Estimates, from a fitted model

Each compound, then its ML-estimated elastic constant C12 [GPa]
Al$_{0.2}$Pt$_{3.8}$, 235
Ge2 O7 Pr4 S3, 72
Ge1 In3 Ni1 P5, 56
ZrC$_{0.728}$N$_{0.182}$, 110